- ordered CdTe0.25Se0.75 in No. 160: ML-r2SCAN and r2SCAN+rVV10 ε(0) 10.2